Properties predicted by machine learning (not calculations)

Calculations on TiNiSn (space group F-43m) with ML-r²SCAN yield an effective mass of holes of 1.33 m_e.
With ML-r²SCAN, we obtain for the neutral v(O) defect in MgB₂O₄ (space group Pbcn) (O-rich) a formation enthalpy of 6.24 eV.